Machine-learning estimates, not calculations

| Compound | Space group | System | Theory | Remark | Result |
|---|---|---|---|---|---|
| hexagonal GeO2 | - | pair made of Ga replacing Ge and an interstitial Li atom | ML-HSE06 | shallow levels aren't counted | charge-state transition level (+/0) referenced to the VBM 0.57 eV |
| alpha-Al2O3 | R-3c | Re on Al's site next to Ti on Al's site | ML-HSE06 | - | binding energy of the complex (neutral pair from neutral constituents, positive if bound) 0.54 eV |
| monoclinic ZrHfO4 | Pc, monoclinic | pair made of Ca replacing Hf and an interstitial Co atom, alloy in an ordered configuration | estimated HSE06 | shallow levels aren't counted | charge-state transition level (-/2-) referenced to the VBM 4.53 eV |
| monoclinic ZnGaInO4 | P2/m, monoclinic | pair made of Nb replacing In and an In-site vacancy, alloy in an ordered configuration | ML-predicted HSE06 | - | binding energy of the complex ((Nb_In–V_In)[2+] from Nb_In[2+] + V_In[0], positive if bound) 0.74 eV |
| alpha-quartz SiO2 | P3_221, trigonal | pair made of Li replacing Si and Te replacing O | ML-estimated HSE06 | shallow levels aren't counted | charge-state transition level (3+/2+) referenced to the VBM 1.12 eV |
| monoclinic ZrO2 | - | pair made of C replacing Zr and Cu replacing Zr | surrogate HSE06 | - | binding energy of the complex ((C_Zr–Cu_Zr)[+] from C_Zr[+] + Cu_Zr[0], positive if bound) 1.3 eV |
| 4H-SiC | - | pair made of Al replacing Si and Sb replacing Si | estimated HSE06 | - | binding energy of the complex (neutral pair from neutral constituents, positive if bound) 3.39 eV |
| ferroelectric orthorhombic HfO2 | - | pair made of Zr replacing Hf and an interstitial Be atom | surrogate HSE06 | shallow levels aren't counted | charge-state transition level (0/2-) under the CBM 0.67 eV |
| cubic diamond (C) | - | pair made of N at a substitutional site and an interstitial Li atom | ML-HSE06 | - | binding energy of the complex ((N_C–Li_i)[0] from N_C[-] + Li_i[+], positive if bound) 3.65 eV |
| anatase (TiO2) | - | pair made of Na replacing Ti and an interstitial Be atom | estimated HSE06 | shallow levels aren't counted | charge-state transition level (3+/2+) under the CBM 2.87 eV |
| wurtzite ZnO | - | pair made of Ga replacing Zn and Y replacing Zn | estimated HSE06 | - | binding energy of the complex ((Ga_Zn–Y_Zn)[2+] from Ga_Zn[+] + Y_Zn[+], positive if bound) -0.43 eV |
| β-Si3N4 | - | pair made of Ga replacing N and an interstitial C atom | ML-estimated HSE06 | shallow levels aren't counted | charge-state transition level (-/2-) referenced to the VBM 4.16 eV |